Surrogate-model predictions

- zinc-blende ZnS, Sn–vacancy pair moving on the Zn sublattice, q=-2: estimated r²SCAN migration barrier 1.59 eV
- beta-Ga2O3 [C2/m], As on Ga's site next to Mg on Ga's site: surrogate HSE binding energy Eb for Fermi level at the host's own trapped hole's level (positive if bound) 0.27 eV